Estimated by a model fitted to DFT

Compound; Method; Remark; Ideal work of separation [J m⁻²]
V(110)–Si-ended caesium chloride-type RuSi(111) interface; ML-predicted r2SCAN+rVV10; this method has passed no lab check, and failed one on pairs that react; 4.5
Ba2TiSi2O8(100) (P4bm)/GeO2(100) (P42/mnm) stack; ML-predicted r2SCAN+rVV10; -; 0.9